According to ML-DFT (r2SCAN), triclinic La₂₀Zn₉O₄₀ (P1̄) has an E_f of -3.09 eV atom⁻¹.